A fitted model's guesses for materials that may not exist

We ran ML-r²SCAN on a (001) slab of P2Se5 (phosphorus pentaselenide) (P-1) and found that its ionisation energy is 5.97 eV.

When the (11-20) surface of LaHo3(OH)12 (P-6) is calculated with ML-r²SCAN (remark: 4f levels left out), the ionisation energy is 5.55 eV.

We ran ML-r²SCAN on Ag2TaSbO6(011) (Fmmm) and found that its ionisation energy is 5.85 eV.

When scheelite-type rubidium periodate(110) is calculated with ML-r²SCAN, the ionisation energy is 7.70 eV.

We ran ML-r2SCAN+rVV10 on Li4Zn3Ge2N6(20-1) (C2/m) and found that its ionisation energy is 3.99 eV.

When the (101) surface of Cs6GaSb3 (P21/m) is calculated with ML-r2SCAN+rVV10, the ionisation energy is 1.96 eV.

We ran ML-r²SCAN on Ca3HfO5(20-23) (P63/mmc) and found that its ionisation energy is 4.53 eV.

When Cs4Hg3ZnIn4Te12(001) (C2/c) is calculated with ML-r²SCAN, the ionisation energy is 4.60 eV.

We ran ML-r2SCAN+U on GeCr2O7(10-10) (P63/m) and found that its ionisation energy is 7.85 eV.

When a (103) slab of As4S10 (arsenic pentasulfide) (P-1) is calculated with ML-r2SCAN+D4, the ionisation energy is 6.06 eV.

We ran ML-r²SCAN on Cu2Ag5Te2PO8(10-1) (P2/c) and found that its ionisation energy is 5.11 eV.

We ran ML-r²SCAN on Y2ThSiOF4(110) (Cmc21) and found that its ionisation energy is 3.37 eV.

When the (210) surface of (SeF3)(BF4) (Pnma) is calculated with ML-r2SCAN+rVV10, the ionisation energy is 9.45 eV.

We ran ML-r2SCAN+rVV10 on NiGe3O6(001) (P-1) and found that its ionisation energy is 5.80 eV.

When Mg2CdTe3(11-20) (P3m1) is calculated with ML-r2SCAN+rVV10, the ionisation energy is 5.87 eV.

We ran ML-r2SCAN+rVV10 on SrScSbTe(10-10) (P63mc) and found that its ionisation energy is 4.33 eV.

When Ca4AcBiTa2O12(001) (P21) is calculated with ML-r²SCAN, the ionisation energy is 4.64 eV.

We ran ML-r²SCAN on the (111) surface of C5H6OS (P212121) and found that its ionisation energy is 5.36 eV.

When Ag2CdSiTe4(102) (I-42m) is calculated with ML-r2SCAN+rVV10, the ionisation energy is 5.30 eV.

When a (100) slab of PrO(OH) (Pnma) is calculated with ML-r²SCAN (remark: 4f levels left out), the ionisation energy is 5.40 eV.

When Ba6Mg2Sb2Te5(0001) (P-3m1) is calculated with ML-r2SCAN+rVV10, the ionisation energy is 4.22 eV.

We ran ML-r2SCAN+U+rVV10 on CrGa3Sn2Pt4O18(2-1-11) (P-31m) and found that its ionisation energy is 6.30 eV.

When MnZrO4(001) (P2/c) is calculated with ML-r²SCAN, the ionisation energy is 7.03 eV.

When Zn2CoAlH12(11-20) (R3m) is calculated with ML-r²SCAN, the ionisation energy is 6.14 eV.